Values estimated by a neural network for real and hypothetical materials (not calculations):

MoTh2C2 (P42/mnm); ML-r²SCAN; unscreened Drude plasma frequency ħω_p 2.59 eV
SnNi4CuCoFe4 (I4/mmm); ML-r²SCAN; unscreened Drude plasma frequency ħω_p 5.59 eV